Values estimated by a neural network for materials that may not exist:

At the ML-r2SCAN meta-GGA level, BaZr2Al in Immm shows a sunlight absorbed by an opaque piece of 43.6 %. At the ML-r2SCAN meta-GGA level, CsYSb3Ru3Sn in I-4m2 shows a states at Fermi level of 0.466 per eV per atom. At the ML-r2SCAN meta-GGA level, ZnGa3Pd3Au in Pmmm shows a daylight through a 10 nm film of 29.5 %. According to ML-r2SCAN meta-GGA, Mg2CoGa in I4/mcm has a mean field temperature of 573 K. According to ML-r²SCAN+rVV10, YSnS3 in P-31m has a hole mass (along c) of 0.47 m_e. At the ML-r2SCAN meta-GGA level, Hf3CoC4 in R-3m shows a density of 11.8 g/cm³. According to ML-r2SCAN meta-GGA, RbMgAlH6 in Imma has an estimated least direct gap of 3.61 eV. According to ML-r2SCAN meta-GGA, Ca2YSi4 in Immm has a colour CIELAB (L*) of 65.0. At the ML-r2SCAN meta-GGA level, RuSn2Ge in P63/mmc shows a density of 8.04 g/cm³. At the ML-r²SCAN+rVV10 level, UI2H in Cmcm shows an electron mass (along c) of 2.04 m_e. At the ML-r²SCAN+rVV10 shifted to the HSE06 gap level, K2HfBr2Cl4 in C2/m shows a Abbe number of 29.2. According to ML-r2SCAN meta-GGA, Zn2LaAu3Sb3 in P21/c has a cohesive energy of 3.18 eV/atom.